Machine-learning estimates, not calculations

At the ML-r2SCAN+rVV10 level, a cubic HoTe (100)/orthorhombic V3B4 (001) junction shows an ideal work of separation (W_sep) of 2.41 J/m^2.
According to ML-r2SCAN+rVV10, a tetragonal Sn (100)/tetragonal CuInSe2 (110) junction (remark: this method failed a lab check: work of separation) has an ideal work of separation (W_sep) of 0.61 J/m^2.
At the ML-r2SCAN+rVV10 level, a rhombohedral Ba2BiSbO6 (11-20)/hexagonal SrAs (10-10) junction shows an ideal work of separation (W_sep) of 1.38 J/m^2.
At the ML-r2SCAN+rVV10 level, R-3m PtTe(0001) on Pnma ZrPtGe(001) shows an ideal work of separation (W_sep) of 1.56 J/m^2.